Properties predicted by machine learning for real and hypothetical materials (not simulated directly)

With ML-DFT-r2SCAN, we obtain for CoB4Ir4Ru [P63/mmc] an intrinsic resistivity at 300 K of 11.7 μΩ·cm.
With ML-r²SCAN+rVV10, we obtain for Li5SbTe [I41md] (remark: without LO-TO splitting) a top zone-centre optical mode of 408 cm⁻¹.
Calculations on Au2OsO5 [Pmmm] with ML-DFT-r2SCAN yield an estimated electronic band gap of 0.00 eV.
Calculations on amorphous Sn73B11Te9As7 oxide with ML-r²SCAN+rVV10 (remark: a learned potential made the glass) yield a ΔE_form of -1.73 eV/atom.